Estimated by a model fitted to DFT

The beryllium interstitial paired with the vanadium interstitial in diamond cubic Si (space group #227) was studied in ML-predicted HSE06, where its association energy (E_F at the VBM, positive if bound) equals -0.29 eV. Within ML-predicted HSE06, arsenic on the oxygen site paired with the vanadium interstitial in baddeleyite-type HfO2 is found to have an association energy (As_O⁺¹ + vanadium_i⁺³ -> (As_O-vanadium_i)⁺⁴, positive if bound) of 0.26 eV.